Surrogate-model predictions

formula	space group	system	functional	result
hafnium dioxide	Pca21, no. 29	complex of substitutional tellurium on the oxygen site and an interstitial hydrogen atom (Te_O–H_i)	surrogate hybrid DFT (HSE06)	association energy for Te_O^-2 + H_i^-1 -> (Te_O-H_i)^-3 (positive = bound) 0.57 eV
hexagonal gallium(III) nitride	-	complex of substitutional lithium on the gallium site and an interstitial chromium atom (Li_Ga–Cr_i)	estimated hybrid DFT (HSE06)	association energy for neutral pair from neutral constituents (positive = bound) 6.13 eV
sapphire (aluminium oxide)	-	complex of substitutional hafnium on the aluminum site and substitutional tungsten on the aluminum site (Hf_Al–W_Al)	ML-hybrid DFT (HSE06)	association energy for Hf_Al^-1 + W_Al^-2 -> (Hf_Al-W_Al)^-3 (positive = bound) 1.75 eV